A fitted model's guesses for known or invented materials:

Ti6Zn2C(111) (space group Fm-3m)
functional: ML-DFT (r2SCAN)
surface energy: 2.06 J/m²

TaORu2 (space group P4/mmm), (001) surface
functional: ML-DFT (r2SCAN)
surface energy: 1.50 J/m²

Mg3Zn3IrRhO12(10-12) (space group P3)
functional: ML-DFT (r2SCAN)
surface energy: 1.19 J/m²

AgTi2Ru4Bi(310) (space group I4/mmm)
functional: ML-DFT (PBEsol)
surface energy: 1.80 J/m²

C5H5N3O3(100) (space group C2/c)
functional: ML-r2SCAN+rVV10
surface energy: 0.17 J/m²

NbB5O10(001) (space group P21/c)
functional: ML-DFT (r2SCAN)
surface energy: 0.36 J/m²

Zn2Hf5P3(01-18) (space group R-3m)
functional: ML-DFT (r2SCAN)
surface energy: 1.48 J/m²

LaNb2O6(111) (space group Pmma)
functional: ML-DFT (r2SCAN)
surface energy: 1.00 J/m²

In2Ga2AsP3(010) (space group C2)
functional: ML-DFT (r2SCAN)
surface energy: 0.73 J/m²

Zr2P(21-30) (space group P-62m)
functional: ML-DFT (r2SCAN)
surface energy: 1.80 J/m²

CuGaVO5(011) (space group Pnma)
functional: ML-DFT (r2SCAN)
surface energy: 0.72 J/m²

RbLiBr2 (space group Cmcm), (021) surface
functional: ML-r2SCAN+rVV10
surface energy: 0.27 J/m²

Pd8Bi(100) (space group I4/mmm)
functional: ML-RPBE
surface energy: 1.10 J/m²

GaHf4N3(11-20) (space group P63/mmc)
functional: ML-DFT (r2SCAN)
surface energy: 2.12 J/m²

YSn3(101) (space group I4/mmm)
functional: ML-DFT (r2SCAN)
surface energy: 0.63 J/m²

Cu2CoSn (space group I4/mmm), (101) surface
functional: ML-DFT (r2SCAN)
surface energy: 1.27 J/m²